crystal  symmetry  method  result
BaSnF6  R-3m, no. 166  ML-r²SCAN+rVV10  first-moment Debye temperature 498 K
Rb$_2$LiRh$_3$F$_{12}$  R$\bar{3}$m  ML-r²SCAN  density ρ 4.34 g/cc
AgVPO$_6$  C2/c  ML-r²SCAN  vibrational Helmholtz energy A$_{vib}$ at 50 K 81.1 meV/atom
BaLaScTeS$_3$  I$\bar{4}$  ML-r²SCAN+rVV10  V/N 27.4 Å³/atom
Au$_3$Mg  I4/mmm  ML-r²SCAN  bulk modulus 127 GPa
P-3m1 CaMg2Bi2(0001) on R-3c Ga2O3(0001)  -  ML-r²SCAN+rVV10 with HSE06 band edges  CBO (film relative to the substrate) 0.41 eV
Sc2Ag3Al2  C2/m  ML-r²SCAN  square root of the mean-square Fermi velocity 4.16 ×10⁵ m/s
Pt (111) [Fm$\bar{3}$m]/FePt (001) [P4/mmm]  -  ML-r²SCAN+rVV10  shortest film–substrate distance 2.60 angstrom
Pd$_4$Cu$_5$Sb  C2/m  ML-r²SCAN  resistivity scaling figure of merit ρλ for the best axis 10.2 ×10⁻¹⁶ Ω m²
GdNi2As2  I4/mmm  ML-r²SCAN  average elastic wave velocity v$_m$ 2.72 km/s
La4SiAsTe2  P2/m  ML-r²SCAN+rVV10  volume-normalized absorption cross section of a small nanosphere in water (700–1350 nm) 5.77 μm²/μm³
Sc$_2$Pt$_2$In  P4$_2$/mnm  ML-r²SCAN  ε$_2$^inter(0.5 eV) 85